Machine-learning estimates, not calculations

Crystal	Method	Remark	Work of separation [J/m²]
Ibam V6Si5(110) on Pnma Mg2SiO4(100)	ML-r2SCAN+rVV10	this method failed a lab check: work of separation	0.77
P4/mmm NbRu(111) on Cmcm TiSi2(001)	ML-r2SCAN+rVV10	-	4.1
Fm-3m Ag(111) on C2/m In2Ge2O7(010)	ML-r2SCAN+rVV10	this method failed a lab check: work of separation	1.21
P6/mmm NdGa2(0001) on I4/mcm Cr5B3(112)	ML-r2SCAN+rVV10	-	3.81
tetragonal Pt₂Si(100) grown on cubic LiH(100)	ML-r2SCAN+rVV10	this method failed a lab check: work of separation	1.22
C2/m TaSb2(20-1) on I4/m Ti5Te4(110)	ML-r2SCAN+rVV10	-	1.02
hexagonal YGa₂(101̄1) grown on cubic LaAlO₃(110)	ML-r2SCAN+rVV10	this method failed a lab check: work of separation	1.71
K(110) on W2C(101) (ζ-Fe2N structure)	ML-r2SCAN+rVV10	this method has passed no lab check, and failed one on pairs that react	1.04
P63/mmc Hf(0001) on C2/c CaGa4O7(100)	ML-r2SCAN+rVV10	this method failed a lab check: work of separation	3.37
Fddd TiGe2(001) on C2/m In2Ge2O7(010)	ML-r2SCAN+rVV10	this method failed a lab check: work of separation	1.97
hexagonal WC(101̄0) grown on hexagonal MgB₂(101̄1)	ML-r2SCAN+rVV10	-	3.48
P63/mmc AuSn(10-11) on P42/mmc PtS(001)	ML-r2SCAN+rVV10	this method failed a lab check: work of separation	1.15
hexagonal Er(101̄0) grown on cubic LiGa(111)	ML-r2SCAN+rVV10	-	1.8
cubic MgAg(110) grown on 4H SiC(101̄0)	ML-r2SCAN+rVV10	this method failed a lab check: work of separation	2.4
orthorhombic Ni₂Ge(001) grown on cubic Nb₃Au(100)	ML-r2SCAN+rVV10	-	4.39
P-3m1 BaMg2Bi2(0001) on F-43m ZnTe(111)B	ML-r2SCAN+rVV10	-	0.71
Cmcm YSi(111) on Fm-3m Ag(110)	ML-r2SCAN+rVV10	-	1.88
cubic AuZn(111) grown on cubic SrPd₂(100)	ML-r2SCAN+rVV10	-	2.59
orthorhombic Ru₅Si₃(100) grown on cubic HoRh(111)	ML-r2SCAN+rVV10	-	4.11
C2/c Pd5B2(100) on P-6m2 WC(10-10)	ML-r2SCAN+rVV10	-	3.09
rhombohedral TeO₃(112̄0) grown on tetragonal AgAlTe₂(110)	ML-r2SCAN+rVV10	-	2.37
Y(0001)/BaWO₄(001) interface	ML-r2SCAN+rVV10	this method failed a lab check: a work of adhesion's change between two substrates	1.28
tetragonal MoSi₂(001) grown on trigonal Ni₂In₃(0001)	ML-r2SCAN+rVV10	-	1.91
Rh(001)/YSi(111) interface	ML-r2SCAN+rVV10	this method has passed no lab check, and failed one on pairs that react	4.05